Surrogate-model predictions

ML-r2SCAN+rVV10 predicts that orthorhombic CoGe2(110) on rhombohedral RbDyO2(10-14) (remark: this method failed a lab check: work of separation) has a work of separation of 0.98 J/m².
ML-r2SCAN+rVV10 gives Fm-3m La(111) on Pm-3m MgPd(100) a work of separation of 3.2 J/m².
ML-r2SCAN+rVV10 gives F-43m BAs(111)A on R-3 CrI3(0001) a work of separation of 0.41 J/m².
ML-r2SCAN+rVV10 gives I4/mmm TiAl3(112) on Pnma NiSi(001) a work of separation of 3.02 J/m².
ML-r2SCAN+rVV10 gives orthorhombic MoP2(010) on L10 NbIr(100) a work of separation of 3.27 J/m².
ML-r2SCAN+rVV10 predicts that the V(110)/Al-ended Nb2AlC(0001) interface (remark: this method has passed no lab check, and failed one on pairs that react) has a work of separation of 4.16 J/m².
ML-r2SCAN+rVV10 gives ZrSi2-type HfGe2(010) on TaN(10-11) (P-62m) a work of separation of 3.06 J/m².
ML-r2SCAN+rVV10 predicts that cubic TiRu(100) on hexagonal Mg(0001) has a work of separation of 3.35 J/m².
ML-r2SCAN+rVV10 predicts that I-42d AgInSe2(101) on P42/mnm ZnF2(110) has a work of separation of 0.66 J/m².
ML-r2SCAN+rVV10 gives orthorhombic Ag3Sn(001) on rhombohedral NaInSe2(10-14) (remark: this method failed a lab check: work of separation) a work of separation of 0.52 J/m².
ML-r2SCAN+rVV10 predicts that hcp Os(0001) on C15 ZrW2(111) has a work of separation of 6.32 J/m².
ML-r2SCAN+rVV10 predicts that the Pb(001)/LaPO4(001) interface (remark: this method failed a lab check: a work of adhesion's change between two substrates) has a work of separation of 0.38 J/m².
ML-r2SCAN+rVV10 gives tetragonal VNi3(112) on orthorhombic InI(001) (remark: this method failed a lab check: work of separation) a work of separation of 1.37 J/m².
ML-r2SCAN+rVV10 predicts that AlB2-type YSi2(10-11) on rock-salt InTe(111) has a work of separation of 0.9 J/m².
ML-r2SCAN+rVV10 predicts that monoclinic HfTe3(001) on tetragonal TaTe4(100) has a work of separation of 0.26 J/m².
ML-r2SCAN+rVV10 predicts that I4/mmm In(101) on I4/mcm Nb5Si3(101) has a work of separation of 2.48 J/m².
ML-r2SCAN+rVV10 predicts that tetragonal Ir3Si(001) on MAX-phase Ti2AlN(0001) has a work of separation of 6.98 J/m².
ML-r2SCAN+rVV10 predicts that orthorhombic YSi(010) on cubic ThN(110) has a work of separation of 1.92 J/m².
ML-r2SCAN+rVV10 predicts that tetragonal V3B2(110) on cubic TiCoSb(110) (remark: this method failed a lab check: work of separation) has a work of separation of 4.29 J/m².
ML-r2SCAN+rVV10 predicts that Cu(001) on Sn-ended CaSnO3(010) (orthorhombic perovskite structure) (remark: this method failed a lab check: a work of adhesion's change between two substrates) has a work of separation of 1.71 J/m².
ML-r2SCAN+rVV10 predicts that Pm-3m Ti3InN(111) on Pm-3m PdCu3(110) has a work of separation of 3.82 J/m².
ML-r2SCAN+rVV10 predicts that hexagonal TaB2(10-12) on antiperovskite Na3OCl(100) (remark: this method failed a lab check: work of separation) has a work of separation of 1.93 J/m².
ML-r2SCAN+rVV10 gives rhombohedral KSmS2(10-14) on orthorhombic BaZnF4(010) a work of separation of 0.71 J/m².
ML-r2SCAN+rVV10 predicts that the Tl(0001)/Zr-ended SrZrO3(101) interface (remark: this method failed a lab check: a work of adhesion's change between two substrates) has a work of separation of 0.62 J/m².